Estimated by a model fitted to DFT

At the surrogate r²SCAN+rVV10 level, a trigonal La2O3(0001)/cuprite Cu2O(111) junction shows a work of separation of 1.3 J/m².

At the surrogate r²SCAN+rVV10 level, a rock-salt KI(100)/wolframite InNbO4(010) junction shows a work of separation of 0.7 J/m².

According to surrogate r²SCAN+rVV10, a hexagonal Tm(10-10)/rock-salt KH(100) junction (remark: this method failed a lab check: work of separation) has a work of separation of 0.7 J/m².

According to surrogate r²SCAN+rVV10, a tetragonal Co2B(101)/trigonal SrZn2P2(10-11) junction (remark: this method failed a lab check: work of separation) has a work of separation of 2.1 J/m².

At the surrogate r²SCAN+rVV10 level, a cubic YbHg(100)/tetragonal ZnCN2(110) junction (remark: this method failed a lab check: work of separation) shows a work of separation of 1.4 J/m².

At the surrogate r²SCAN+rVV10 level, a β′-TaRu(101)/chalcopyrite CuInTe2(110) junction (remark: this method failed a lab check: work of separation) shows a work of separation of 2.1 J/m².

According to surrogate r²SCAN+rVV10, a cubic ScSb(100)/trigonal BaMg2Bi2(0001) junction (remark: this method failed a lab check: work of separation) has a work of separation of 0.9 J/m².

According to surrogate r²SCAN+rVV10, a rhombohedral MoB2(10-14)/cubic HfRu(111) junction has a work of separation of 4.1 J/m².

According to surrogate r²SCAN+rVV10, Pm-3m ZrRu(110) on Fm-3m PrH2(111) has a work of separation of 2.3 J/m².

According to surrogate r²SCAN+rVV10, I41/amd ZrSiO4(100) on Fm-3m KBr(110) has a work of separation of 0.4 J/m².

At the surrogate r²SCAN+rVV10 level, Sr(001) on GeO2(110) (rutile structure) (remark: this method failed a lab check: a work of adhesion's change between two substrates) shows a work of separation of 2 J/m².

At the surrogate r²SCAN+rVV10 level, a delafossite PtCoO2(01-12)/xenotime TbPO4(100) junction (remark: this method failed a lab check: work of separation) shows a work of separation of 1.2 J/m².